Surrogate-model predictions

Task: estimate the estimated r2SCAN+rVV10 result for a film of RuAl (111) (Pm$\bar{3}$m) on Ta$_2$N (10$\bar{1}$0) (P$\bar{3}$1m).
Answer: W$_{sep}$ 5.3 J m-2

Task: estimate the estimated r2SCAN+rVV10 result for a film of Co$_2$FeAl (111) (Fm$\bar{3}$m) on Ta$_2$Te$_3$ (20$\bar{1}$) (C2/m).
Answer: W$_{sep}$ 1.4 J m-2

Q: What does estimated r2SCAN+rVV10 give for a film of ZrO$_2$ (110) (Pca2$_1$) on Si$_2$N$_2$O (110) (Cmc2$_1$)?
A: The W$_{sep}$ is 2.6 J m-2.

Q: What does estimated r2SCAN+rVV10 give for a film of ThSe (100) (Fm$\bar{3}$m) on Mo$_2$N (001) (I4$_1$/amd)?
A: The W$_{sep}$ is 2.3 J m-2.

Task: estimate the estimated r2SCAN+rVV10 result for a film of TaAs (101) (I4$_1$md) on BaAg$_5$ (10$\bar{1}$0) (P6/mmm).
Answer: W$_{sep}$ 2 J m-2

Task: estimate the estimated r2SCAN+rVV10 result for Ag (001) deposited on AlF$_3$ (11$\bar{2}$0) (remark: this method failed a lab check: a work of adhesion's change between two substrates).
Answer: W$_{sep}$ 0.3 J m-2

Task: estimate the estimated r2SCAN+rVV10 result for Pnnm OsP2(101) on Amm2 BaTiO3(010).
Answer: W$_{sep}$ 1.2 J m-2

Task: estimate the estimated r2SCAN+rVV10 result for a film of Sr$_3$SnO (110) (Pm$\bar{3}$m) on TiRu (100) (Pm$\bar{3}$m).
Answer: W$_{sep}$ 1.7 J m-2

Q: What does estimated r2SCAN+rVV10 give for a film of Pt (100) (Fm$\bar{3}$m) on GaP (100) (F$\bar{4}$3m) (remark: this method failed a lab check: work of separation)?
A: The W$_{sep}$ is 4.1 J m-2.

Task: estimate the estimated r2SCAN+rVV10 result for Pm-3m NdCd(110) on P63/mmc Ti2GaN(10-10).
Answer: W$_{sep}$ 1.6 J m-2

Task: estimate the estimated r2SCAN+rVV10 result for a film of Ca (111) (Fm$\bar{3}$m) on MoO$_2$ (001) (P4$_2$/mnm).
Answer: W$_{sep}$ 2.6 J m-2

Task: estimate the estimated r2SCAN+rVV10 result for LaSn3(100) (Pm-3m)/BaSnF6(10-10) (R-3) (remark: this method failed a lab check: work of separation).
Answer: W$_{sep}$ 1.6 J m-2